Properties predicted by machine learning for possibly hypothetical materials (not simulated directly)

With ML-r2SCAN+rVV10 with HSE06 band edges, we obtain for monolayer ZrS3 on TiN(110) (remark: this method failed a lab check) an electron barrier of 0.20 eV.

With ML-r2SCAN+rVV10 with HSE06 band edges, we obtain for 1L-Bi2Te3 on a Co (0001) electrode (remark: this method failed a lab check) an electron barrier of -0.82 eV.

With ML-r2SCAN+rVV10 with HSE06 band edges, we obtain for 1L-MoSe2 on a RuO2 (110) electrode (remark: this method failed a lab check) an electron barrier of 1.40 eV.

With ML-r2SCAN+rVV10 with HSE06 band edges, we obtain for 1L-SnS2 on a Hf (0001) electrode (remark: this method failed a lab check) an electron barrier of 1.11 eV.

Calculations on 1L-WSi2N4 on a TiC (100) electrode with ML-r2SCAN+rVV10 with HSE06 band edges (remark: this method failed a lab check) yield an electron barrier of 1.39 eV.

With ML-r2SCAN+rVV10 with HSE06 band edges, we obtain for 1L-InSe on a Ca2N electrode (remark: this method failed a lab check) an electron barrier of 0.37 eV.

Calculations on 1L-PdS2 on an Ag (110) electrode with ML-r2SCAN+rVV10 with HSE06 band edges (remark: this method failed a lab check) yield an electron barrier of 0.44 eV.

With ML-r2SCAN+rVV10 with HSE06 band edges, we obtain for 1L-MoS2 on a ZrC (100) electrode (remark: this method failed a lab check) an electron barrier of 0.17 eV.